Cs$_{7}$KAgAs$_{3}$Br$_{18}$ (space group C2/m, no. 12) was studied in ML-hybrid DFT (HSE06), where its estimated E$_{gap}$ equals 2.73 eV.
Na$_{4}$FeGe$_{2}$O$_{7}$ (space group Cc, no. 9) was studied in ML-r2SCAN+U, where its estimated E$_{gap}$ equals 1.72 eV.
Within ML-DFT (r2SCAN), a dilute Al solute in fcc Cu is found to have an impurity solution energy relative to its pure element of -0.76 eV.
Within ML-r2SCAN+U+rVV10, a (1 0 0) slab of CsPO$_{3}$ (space group Pbcm, no. 57) is found to have an ionisation energy of 6.17 eV.
Bi$_{2}$Te$_{2}$S (0001) covered by calcium sulfide (100), fit 2 was studied in ML-r2SCAN+rVV10 with HSE06 band edges, where its valence band lineup (CaS measured from Bi$_{2}$Te$_{2}$S) equals -0.18 eV.
Within ML-DD-RSH-CAM with spin-orbit coupling, K2GeIr6O15 (space group Cc) is found to have an estimated E$_{gap}$ of 1.55 eV.
Within ML-r2SCAN with hybrid band edges, the ML tungsten disulfide/amorphous Si$_{0.8}$P$_{0.2}$O$_{2.1}$ interface (remark: a learned potential made the glass; this method failed a lab check) is found to have a conduction band discontinuity (Si$_{0.8}$P$_{0.2}$O$_{2.1}$ minus WS$_{2}$) of 2.71 eV.
Within ML-r2SCAN+rVV10, Cr and Ti on each other's sites in CrTi$_{3}$Te$_{6}$ (space group C2/m, no. 12) (charge: 0) is found to have an antisite pair formation energy (nearby sites) of 0.20 eV.